Surrogate-model predictions

1. magnesium (0001) bonded to ceria (111) (fluorite structure): surrogate r²SCAN+rVV10 (remark: this method failed a lab check: a work of adhesion's change between two substrates) work of separation 1.7 J/m2
2. calcium molybdate (101) with a Ti<sub>2</sub>AlN (10-10) overlayer: surrogate r²SCAN+rVV10 (remark: this method failed a lab check: work of separation) work of separation 1 J/m2